amorphous Hf–B–O–N (35.5 at.% Hf, 3.9 at.% B, 27.9 at.% O and 32.7 at.% N) by ML-r²SCAN (remark: a learned potential made the glass) → static dielectric constant 23.9
NiAgAu(103) surface [P4/nmm, No. 129] by ML-r²SCAN → E_vac − EF 4.73 eV
Be (0001)–Li-terminated γ-LiAlO2-type LiAlO₂ (101) interface by ML-r2SCAN+rVV10 (remark: this method failed a lab check) → work of separation W_sep 0.66 J m-2
Ti3OsSn3 [Cmcm], (010) surface by ML-r²SCAN → E_vac − EF 4.37 eV
amorphous Sn–Ga–Ge–W–O (12.3 at.% Sn, 7.1 at.% Ga, 6.5 at.% Ge, 6.5 at.% W and 67.6 at.% O) by ML-r²SCAN (remark: a learned potential made the glass) → static dielectric constant 11.3
Ta₄CN₃(0001) surface [P-6m2, No. 187] by ML-GGA-PBEsol → surface energy per unit area 2.45 J m-2
Fm-3m MgS (100)/P-1 Nb₂Se₉ (001) heterointerface by ML-r2SCAN+rVV10 with HSE06 band edges → valence band step from the substrate to the film -0.20 eV
MnAg₇CCl₂O₂F₈ [P-1, No. 2] by ML-HSE06 → estimated bandgap 1.02 eV
Mg₂Ge₂AsP₃ [C2, No. 5], V_{P} defect by ML-r2SCAN with HSE06 band edges (remark: further charges may be stable) → (+1/0) level relative to the valence band maximum 0.65 eV
Nb₄P₃N(10-12) surface [P-31m, No. 162] by ML-r²SCAN → ΔE_HCOO* (r2SCAN) -2.80 eV
MgNb₁₄Pt [P4/mmm, No. 123] by ML-r²SCAN → shear elastic modulus 43.6 GPa
K₄V₂O₇ [C2/m, No. 12] by ML-r²SCAN → valence-band hole effective mass 7.4 m_e
In₃GaSb₄ [P-43m, No. 215], Hᵢ defect by an ML model of the study of a defect (r2SCAN+rVV10, against HSE06's band edges) (remark: further charges may be stable) → energy of formation of the defect with the Fermi energy at the gap centre, in the growth limit that favours it 1.73 eV
Ca₂N/WSi₂N₄ monolayer by ML-r2SCAN+rVV10 with HSE06 band edges (remark: this method failed a lab check) → n-type SBH 0.20 eV
RhNiBC [P4/nmm, No. 129] by ML-r²SCAN → bulk modulus B0 272 GPa
amorphous As50La39Al11 oxide by ML-r²SCAN (remark: a learned potential made the glass) → energy of formation per atom -2.77 eV/atom
Ti [P6₃/mmc, No. 194], dilute Mn impurity by ML-r²SCAN → heat of solution ΔH_sol from the pure element 0.12 eV
amorphous Ta–Y–Al–O (16.9 at.% Ta, 12.3 at.% Y, 4 at.% Al and 66.8 at.% O) by ML-r2SCAN with HSE06's shift (remark: a learned potential made the glass; this method failed a lab check) → estimated optical band gap (Tauc) 4.95 eV
Mg3Ag4Ge4 [Immm] by ML-r²SCAN → estimated bandgap 0.00 eV
Cu₂CdSiTe₂Se₂ [Fmm2, No. 42], P_{Si} defect by ML-HSE06 (remark: further charges may be stable) → (+1/0) level relative to the valence band maximum 0.79 eV
CsGd2CuS4 [Cmcm] by ML-r2SCAN+rVV10 → CBM effective mass 0.69 m_e
Lu₃HfMn₂O₉ [Pnma, No. 62], Mn–Lu antisite pair, charge: 0 by ML-r²SCAN → formation energy of a pair of neighbouring anti-site defects 1.72 eV
film of Ti₄P₃ on Si (100) by ML-r2SCAN with HSE06 band edges (remark: this method failed a lab check) → n-type SBH 0.34 eV
HgIn₄P₄S [I-4, No. 82], Ag_{In} defect by an ML model of the study of a defect (r2SCAN, against HSE06's band edges) (remark: further charges may be stable) → energy of formation of the defect with the Fermi energy at the gap centre, in the growth limit that favours it 2.09 eV
SrIn₂Ni₇O₁₄ [P4/nmm, No. 129] by ML-HSE06 → estimated bandgap 0.06 eV
YCu [Pnma, No. 62], Cu–Y antisite pair, charge: 0 by ML-r²SCAN → formation energy of a pair of neighbouring anti-site defects 3.11 eV
SrTiO3/SrZr0.75Ti0.25O3 on LaScO3(001) by an ML model of a dielectric-dependent hybrid + SOC (remark: this method failed a lab check) → conduction band step from the first layer to the second layer 0.79 eV
WMoO₆ [Amm2, No. 38], Cu_{W} defect by an ML model of the study of a defect (r2SCAN, against HSE06's band edges) (remark: further charges may be stable) → energy of formation of the defect with the Fermi energy at the gap centre, in the growth limit that favours it 4.21 eV
Mn₇Ni₄Al₅ [P4mm, No. 99] by ML-r2SCAN, quasi-harmonic to first order → αV/3 at 300 K (r2SCAN) 15.4 ppm/K
Sc₃FeAu [Fmmm, No. 69] by ML-r²SCAN → plasma frequency ωp 2.44 eV
MgBe₂ZnTe₄(102) surface [I-42m, No. 121], from the bulk band edges by ML-HSE06 → valence band maximum below the vacuum level 5.77 eV
KGeSeN [Cmc2₁, No. 36] by ML-r²SCAN → directionally averaged lattice thermal conductivity κl at 300 K for a monoisotopic composition (Peierls–Boltzmann equation, r2SCAN) 2.65 W m⁻¹ K⁻¹